# Machine-learning estimates for materials that may not exist

With ML-r²SCAN with HSE06's shift, we obtain for glassy 60La$_{2}$O$_{3}$-22.4ZrO$_{2}$-17.6SiO$_{2}$ (mol%) (remark: a learned potential made the glass; this method failed a lab check) an estimated optical gap E$_{opt}$ from Tauc extrapolation of 5.20 eV.

Calculations on amorphous Si42B30Zr28 oxide with ML-r²SCAN with HSE06's shift (remark: a learned potential made the glass; this method failed a lab check) yield an estimated optical gap E$_{opt}$ from Tauc extrapolation of 5.81 eV.

With ML-r²SCAN with HSE06's shift, we obtain for glassy 58.7Al$_{2}$O$_{3}$-41.3ZrO$_{2}$ (mol%) (remark: a learned potential made the glass; this method failed a lab check) an estimated optical gap E$_{opt}$ from Tauc extrapolation of 5.54 eV.

Calculations on glassy 81HfO$_{2}$-13SnO$_{2}$-6TiO$_{2}$ (mol%) with ML-r²SCAN with HSE06's shift (remark: a learned potential made the glass; this method failed a lab check) yield an estimated optical gap E$_{opt}$ from Tauc extrapolation of 4.43 eV.

Calculations on amorphous Si66B34 oxynitride with 25% N with ML-r²SCAN with HSE06's shift (remark: a learned potential made the glass; this method failed a lab check) yield an estimated optical gap E$_{opt}$ from Tauc extrapolation of 5.62 eV.

Calculations on amorphous Sb36Ge12Se52 with ML-r²SCAN with HSE06's shift (remark: a learned potential made the glass; this method failed a lab check) yield an estimated optical gap E$_{opt}$ from Tauc extrapolation of 0.99 eV.

Calculations on glassy 65.6HfO$_{2}$-28.6TiO$_{2}$-5.8La$_{2}$O$_{3}$ (mol%) with ML-r²SCAN with HSE06's shift (remark: a learned potential made the glass; this method failed a lab check) yield an estimated optical gap E$_{opt}$ from Tauc extrapolation of 4.39 eV.

Calculations on glassy Si$_{30}$Hf$_{12}$Te$_{58}$ with ML-r²SCAN with HSE06's shift (remark: a learned potential made the glass; this method failed a lab check) yield an estimated optical gap E$_{opt}$ from Tauc extrapolation of 1.23 eV.